formula; theory; unrelaxed interfacial cleavage energy [J/m²]
monolayer PbI2 on Au(100); ML-r2SCAN+rVV10; 0.44